Immm Nb3B4(001) on P-31m BaSb2O6(10-11) | ML-r2SCAN+rVV10 (remark: this method failed a lab check) | work of separation W_sep: 3.34 J m⁻²
La2O2S (0001) (P-3m1) covered by KDyS2 (0001) (R-3m) | ML-r2SCAN+rVV10 (remark: this method failed a lab check) | work of separation W_sep: 0.27 J m⁻²
WS2 (0001) (P63/mmc) covered by MgBe2N2 (0001) (P-3m1) | ML-r2SCAN+rVV10 (remark: this method failed a lab check) | work of separation W_sep: 0.42 J m⁻²
K2SO4 (001) (Pnma) covered by Pd7Se2 (001) (P21/c) | ML-r2SCAN+rVV10 (remark: this method failed a lab check) | work of separation W_sep: 0.52 J m⁻²
InOF (011) (Fddd) covered by BiCuS2 (001) (Pnma) | ML-r2SCAN+rVV10 (remark: this method failed a lab check) | work of separation W_sep: 0.65 J m⁻²
TaAs2 (001) (C2/m) covered by BaCu2Se2 (001) (Pnma) | ML-r2SCAN+rVV10 (remark: this method failed a lab check) | work of separation W_sep: 2.12 J m⁻²
SnS2 (0001) (P-3m1) covered by BaMg2P2 (0001) (P-3m1) | ML-r2SCAN+rVV10 (remark: this method failed a lab check) | work of separation W_sep: 0.49 J m⁻²
Mg (0001) (P63/mmc) covered by CaAg (010) (Cmcm) | ML-r2SCAN+rVV10 (remark: this method failed a lab check) | work of separation W_sep: 1.14 J m⁻²
I4/mmm Gd2BiO2(101) on F-43m TiCoSb(100) | ML-r2SCAN+rVV10 (remark: this method failed a lab check) | work of separation W_sep: 1.67 J m⁻²
Ba2ZnN2 (110) (I4/mmm) covered by BiF3 (010) (Pnma) | ML-r2SCAN+rVV10 (remark: this method failed a lab check) | work of separation W_sep: 1.21 J m⁻²
Nd2O2Te (102) (I4/mmm) covered by LaAlO3 (01-12) (R-3c) | ML-r2SCAN+rVV10 (remark: this method failed a lab check) | work of separation W_sep: 1.45 J m⁻²
I4/mcm W5Si3(110) on R-3m YOF(01-12), fit 2 | ML-r2SCAN+rVV10 (remark: this method failed a lab check) | work of separation W_sep: 1.09 J m⁻²
Cmc21 Ca3Ti2O7(100) on P4/nmm Bi2OS2(001) | ML-r2SCAN+rVV10 (remark: this method failed a lab check) | work of separation W_sep: 0.74 J m⁻²
Ti5Si3 (10-10) (P63/mcm) covered by Ti3AlN (100) (Pm-3m) | ML-r2SCAN+rVV10 (remark: this method failed a lab check) | work of separation W_sep: 4.03 J m⁻²
ZrSe2 (0001) (P-3m1) covered by SrCaSi (100) (Pnma) | ML-r2SCAN+rVV10 (remark: this method failed a lab check) | work of separation W_sep: 0.98 J m⁻²
PdCoO2 (0001) (R-3m) covered by SrGd2O4 (001) (Pnma), fit 4 | ML-r2SCAN+rVV10 (remark: this method failed a lab check) | work of separation W_sep: 2.28 J m⁻²
Si3N4 (10-10) (P63/m) covered by La2Hf2O7 (110) (Fd-3m) | ML-r2SCAN+rVV10 (remark: this method failed a lab check) | work of separation W_sep: 1.95 J m⁻²
P63/mmc Nb4AlC3(0001) on P-3m1 BaMg2As2(10-11) | ML-r2SCAN+rVV10 (remark: this method failed a lab check) | work of separation W_sep: 1.52 J m⁻²
Ca2Ge (001) (Pnma) covered by ZnWO4 (010) (P2/c) | ML-r2SCAN+rVV10 (remark: this method failed a lab check) | work of separation W_sep: 1.30 J m⁻²
F-43m AlSb(110) on Pbcn MgTe2O5(010) | ML-r2SCAN+rVV10 (remark: this method failed a lab check) | work of separation W_sep: 0.88 J m⁻²
Ba3Nb2O8 (0001) (R-3m) covered by BaBr2 (100) (Pnma) | ML-r2SCAN+rVV10 (remark: this method failed a lab check) | work of separation W_sep: 0.23 J m⁻²
F-43m AlP(110) on Fm-3m MgO(100) | ML-r2SCAN+rVV10 (remark: this method failed a lab check) | work of separation W_sep: 0.58 J m⁻²
R-3m Bi(0001) on P63/mmc Ti3Al(0001) | ML-r2SCAN+rVV10 (remark: this method failed a lab check) | work of separation W_sep: 1.61 J m⁻²
Rb2HgO2 (110) (I4/mmm) covered by Ru2Si (010) (Pnma), fit 3 | ML-r2SCAN+rVV10 (remark: this method failed a lab check) | work of separation W_sep: 1.38 J m⁻²
BaGeO3 (001) (P212121) covered by PtSn (10-10) (P63/mmc) | ML-r2SCAN+rVV10 (remark: this method failed a lab check) | work of separation W_sep: 0.65 J m⁻²
SiGe (110) (F-43m) covered by BiOCl (001) (P4/nmm) | ML-r2SCAN+rVV10 (remark: this method failed a lab check) | work of separation W_sep: 0.23 J m⁻²
P63/mmc NbSe2(0001) on R-3c AlF3(0001) | ML-r2SCAN+rVV10 (remark: this method failed a lab check) | work of separation W_sep: 0.15 J m⁻²
NbGa3 (112) (I4/mmm) covered by Li (100) (Im-3m) | ML-r2SCAN+rVV10 (remark: this method failed a lab check) | work of separation W_sep: 1.77 J m⁻²
Dy2O3 (110) (Ia-3) covered by CaF2 (110) (Fm-3m) | ML-r2SCAN+rVV10 (remark: this method failed a lab check) | work of separation W_sep: 2.03 J m⁻²
BaAgP (0001) (P63/mmc) covered by InTaO4 (010) (P2/c) | ML-r2SCAN+rVV10 (remark: this method failed a lab check) | work of separation W_sep: 0.82 J m⁻²
PtTe (0001) (R-3m) covered by Ti (0001) (P63/mmc) | ML-r2SCAN+rVV10 (remark: this method failed a lab check) | work of separation W_sep: 2.48 J m⁻²
P63mc AlN(10-10) on Fddd BaAu2P4(001) | ML-r2SCAN+rVV10 (remark: this method failed a lab check) | work of separation W_sep: 1.57 J m⁻²